Estimated by a model fitted to DFT

ZrS(001) covered by NbGe₂(101̄1) by estimated r²SCAN+rVV10 → work of separation 1.05 J/m²
IrSi(101) covered by Ti₃B₄(001) by estimated r²SCAN+rVV10 → work of separation 3.85 J/m²
tetragonal ZrO₂(100) covered by Rh(100) by estimated r²SCAN+rVV10 (remark: this method failed a lab check: work of separation) → work of separation 1.78 J/m²
P-3m1 Er2O2Se(0001) on Fm-3m PbTe(100) by estimated r²SCAN+rVV10 → work of separation 0.51 J/m²
YFeO₃(110) covered by Au(111) by estimated r²SCAN+rVV10 (remark: this method failed a lab check: work of separation) → work of separation 0.92 J/m²
Cs₂S₃(010) covered by MgAl₂O₄(100) by estimated r²SCAN+rVV10 → work of separation 0.84 J/m²
HfS₂(0001) covered by Cu₂MgSiS₄(010) by estimated r²SCAN+rVV10 → work of separation 0.31 J/m²
Fm-3m HgPo(100) on Ia-3 Lu2O3(100) by estimated r²SCAN+rVV10 (remark: this method failed a lab check: work of separation) → work of separation 0.92 J/m²
P6/mmm TiB2(10-11) on Cmce CoGe2(201) by estimated r²SCAN+rVV10 → work of separation 3.1 J/m²
PbI₂(0001) [4H polytype] covered by Cu₃Sn(100) by estimated r²SCAN+rVV10 (remark: this method failed a lab check: work of separation) → work of separation 0.25 J/m²
AlB₂(0001) covered by Ni₂Ge(001) by estimated r²SCAN+rVV10 → work of separation 4.09 J/m²
Pmmn TaNi3(001) on I4/mcm Co2B(110) by estimated r²SCAN+rVV10 → work of separation 4.58 J/m²
ScNiBi(110) covered by Cu₂SnTe₃(010) by estimated r²SCAN+rVV10 (remark: this method failed a lab check: work of separation) → work of separation 1.8 J/m²
Fm-3m BaO(100) on Pnma GaO2H(100) by estimated r²SCAN+rVV10 → work of separation 0.83 J/m²
MoO₃(100) covered by hexagonal Si₃N₄(101̄0) by estimated r²SCAN+rVV10 → work of separation 1.51 J/m²
Fm-3m DyH2(110) on P42/mnm GeO2(100) by estimated r²SCAN+rVV10 (remark: this method failed a lab check: work of separation) → work of separation 2.02 J/m²